# Machine-learning estimates (not calculations)

## film of NiGe (001) on ScVO4 (110)
ML-r²SCAN+rVV10 with HSE06 band edges results
remark: this method failed a lab check
electron Schottky barrier: 0.34 eV

## film of YZn (110) on CaO2H2 (0001)
ML-r²SCAN+rVV10 with HSE06 band edges results
remark: this method failed a lab check
electron Schottky barrier: 1.14 eV